The following values are all machine-learning estimates of the named functional's results, rather than calculations or measurements. Some random noise has been added.

According to surrogate r²SCAN, the best-site segregation energy (interface minus semiconductor interior) for interstitial vanadium located at the silicon(001)/amorphous Al$_2$Hf$_2$O$_7$ boundary (remark: an idealized interface; a learned potential made the glass) equals about -0.3 eV.
When an interstitial sulfur atom at the junction of calcium and silicon(111) (remark: an idealized interface) is treated with surrogate r²SCAN, the segregation energy is about -4.7 eV.
For nitrogen at an interstitial site at the plane of contact between lanthanum hexaboride and silicon(111) (remark: an idealized interface), we find the surrogate r²SCAN dopant segregation energy to be about -2.1 eV.
Going by surrogate HSE, the pair binding energy (energy cost of separating the pair) for neutral pair from neutral constituents for Sn on Ge's site next to W on Ge's site in zinc-blende SiGe (F-43m, an ordered alloy) should be 0.5 eV.
Based on surrogate HSE, the binding energy (positive if they attract) (between neutral defects) for a N_{Te}-Zn_{i} pair in cubic ZnTe (zinc telluride) (#216) is estimated at 2.11 eV.
Surrogate r²SCAN predicts the relaxed work of separation (cost per unit area of detaching the film, with the impurity on the more favourable face) for an interface holding boron at an areal density of 4.8 nm^-2 between gold(001) and rutile-structured zinc fluoride (110) (remark: not checked against measurements) to be 0.5 J/m^2.
Going by surrogate HSE, the pairing energy (positive means attraction) for neutral defects for the (Li_i–Zr_N) defect complex in sinoite (Si2N2O) should be 3.9 eV.
For N on O's site next to P on Hf's site in HfO2 (Pca21), the surrogate HSE association energy for neutral defects (positive means attraction) is 4.7 eV.
Note on substitutional carbon at the interface that SiGe(110) forms with nickel (remark: an idealized interface): minimum segregation energy (interface minus semiconductor interior, at the most favourable site) with surrogate r²SCAN is -1.1 eV.
Going by surrogate HSE, the pair binding energy (positive means attraction) for neutral pair from neutral constituents for a Pd substitutional paired with an Au interstitial defect (Pd_Si–Au_i) in diamond cubic Si (Fd-3m) should be 2.2 eV.
For the best-site segregation energy for interstitial copper at the interface that germanium(111) forms with hafnium carbide (rock salt) (remark: an idealized interface), the surrogate r²SCAN value is about -2.1 eV.
If surrogate r²SCAN is used for selenium substituting for Si at the YCu$_2$/silicon(111) interface (remark: an idealized interface), the resulting segregation energy is about -2.68 eV.
Note on a single oxygen interstitial at the interface that silicon(111) forms with gold (remark: an idealized interface): segregation energy per atom (most stable interface position minus a position inside the semiconductor) with surrogate r²SCAN is -0.3 eV.
If you need the pairing energy (energy cost of separating the pair) for neutral pair from neutral constituents for a platinum–tantalum defect pair (Pt_In–Ta_In) in zinc-blende indium phosphide (F-43m), surrogate HSE gives 0.91 eV.
Entry for interstitial Ag next to interstitial W in diamond-cubic Ge (Fd-3m): surrogate HSE binding energy (neutral pair from neutral constituents, energy cost of separating the pair) = 0.74 eV.
In the surrogate r²SCAN description of nickel monoaluminide (110) on Mn5Si3-structured pentatitanium trisilicide (10$\bar{1}$0) with boron at an areal density of 10.6 nm^-2 trapped beneath the film (remark: not checked against measurements), the work of adhesion (energy per area to part the interface into relaxed surfaces, leaving the impurity where the energy is lower) is 2.7 J/m^2.
